Estimates, from a fitted model

ML-estimated C44 [GPa]
Si0.96Ge0.04B6 is 8
VFeCr is 90
Nb2Sb5 is 68
V0.8Au0.2Rh0.99 is 120
Al2Ga9N11 is 100
KGdCl4 is 10
BrCr3 is 34
rhombohedral HoI2.1F0.9 (R-3) is 8
Ge0.15Sn0.85 is 27
Al1.53Pt2.47 is 79
ZnBi1.2Cr0.8O4 is 56
Co0.3Fe1.7O3 is 74
VFe2 is 90
S0.2Se0.8Cl6 is 4.8
ScAl4Sb3O15 is 120
Pr2Ni9 is 60
Li2TeBr6 is 8
Cr0.66Al0.34 is 120
Au3Se8 is 18
KSr3Li3ScF13 is 29
cubic LaCrNi (Fm-3m) is 20
V0.92Ge0.08 is 70
InAlO3 is 110
Ca0.1962Nb0.7848B2 is 210
Zn0.99Ni0.01F2 is 39
Y0.99Ce0.01 is 24
Mg2NiCl6 is 8
Ti0.82V0.18 is 47
SmScTeO6 is 70
Al0.05H3N0.95 is 6.9
EuBr3 is 10
Pd2N is 46